Rough figures, taken from calculations and perturbed at random

hexagonal GaN, Mg-As pair (MgGa–AsN)
functional: approximate HSE06
remark: As_N–Mg_Ga can rearrange into a lower defect
binding energy of the complex for E$_F$ at the CBM (positive = bound): 0.02 eV

c-In$_2$O$_3$, W-N pair (WIn–NO)
functional: approximate HSE06
binding energy of the complex for neutral pair from neutral constituents (positive = bound): 3.25 eV

monoclinic HfO$_2$, N-Ti pair ($\mathrm{N_{i}}$–$\mathrm{Ti_{Hf}}$)
functional: approximate HSE06
remark: a lower state of Ti_Hf–N_i(-4) may be missing; Ti_Hf–N_i can rearrange into a lower defect; N_i(-3) can rearrange into a lower defect; the host may rearrange around N_i(-3); N_i can rearrange into a lower defect
binding energy of the complex for ($\mathrm{Ti_{Hf}}$–$\mathrm{N_{i}}$) (q = -4) from $\mathrm{Ti_{Hf}}$ (q = -1) + $\mathrm{N_{i}}$ (q = -3) (positive = bound): 0.11 eV

monoclinic ordered Hf$_{0.5}$Zr$_{0.5}$O$_2$ in Pc, vacancy-W pair (VZr–WHf), modeled as an ordered alloy
functional: approximate HSE06
remark: v_Zr(0) can rearrange into a lower defect; the host may rearrange around v_Zr(0); v_Zr can rearrange into a lower defect; a level of W_Hf–v_Zr may be missing
binding energy of the complex for neutral pair from neutral constituents (positive = bound): 4.89 eV

m-ZrO$_2$, Ti-N pair (TiZr–NO)
functional: approximate HSE06
binding energy of the complex for ($\mathrm{N_{O}}$–$\mathrm{Ti_{Zr}}$) (q = +2) from $\mathrm{N_{O}}$ (q = +2) + $\mathrm{Ti_{Zr}}$ (q = 0) (positive = bound): 0.54 eV

cubic Sc2O3 in Ia-3, Al on Sc's site next to a vacancy of Sc
functional: approximate HSE06
ε(0/3-) − E$_v$: 2.16 eV

alpha-Al$_2$O$_3$, La-Ge pair (LaAl–GeAl)
functional: approximate HSE06
binding energy of the complex for ($\mathrm{Ge_{Al}}$–$\mathrm{La_{Al}}$) (q = +3) from $\mathrm{Ge_{Al}}$ (q = +1) + $\mathrm{La_{Al}}$ (q = +2) (positive = bound): 0.38 eV

zinc-blende Si$_{0.5}$Ge$_{0.5}$ in F$\bar{4}$3m, O-P pair ($\mathrm{O_{i}}$–$\mathrm{P_{Ge}}$), modeled as an ordered alloy
functional: approximate HSE06
binding energy of the complex for neutral pair from neutral constituents (positive = bound): -0.51 eV